Surrogate-model predictions

estimated HSE06 predicts that the Si vacancy adjacent to the V_O defect in hafnon (HfSiO4) (remark: shallow levels aren't counted) has a transition level for -3/-4 relative to the VBM of 5.72 eV.
surrogate HSE06 predicts that Sc on Hf's site next to Y on Hf's site in HfZrO4 (space group Pc) (an ordered alloy) (remark: shallow levels aren't counted) has a (0/-2) level measured from the valence band maximum of 1.18 eV.
surrogate HSE06 gives S on the As sublattice immediately neighbouring the Cl-on-As substitution in CuAu-I ordered InGaAs2 (space group P-4m2) (an ordered alloy) (remark: shallow levels aren't counted) a ε(+3/+1) above the valence band maximum of 0.24 eV.
surrogate HSE06 gives substitutional B on the Si sublattice paired with Sb in place of one Si atom in orthorhombic Si2N2O (remark: shallow levels aren't counted) a ε(+1/0) referenced to the valence band edge of 0.41 eV.
ML-predicted HSE06 gives a complex of a C atom occupying an O site and a vacancy on the Zr site in monoclinic ZrO2 (remark: shallow levels aren't counted) a ε(-1/-2) − E_V of 4 eV.
surrogate HSE06 gives Re on Si's site next to Si on N's site in β-Si3N4 (remark: shallow levels aren't counted) a (+3/+2) level measured from the valence band maximum of 0.66 eV.
ML-estimated HSE06 gives the P_Si substitutional defect immediately neighbouring an extra Be atom between lattice sites in 4H-SiC (remark: shallow levels aren't counted) a position of the +3/+1 level above the VBM of 1.29 eV.
surrogate HSE06 gives Cl on O's site next to interstitial Mn in anatase TiO2 (remark: shallow levels aren't counted) an energy of the +5/+4 transition above the valence band top of 1.51 eV.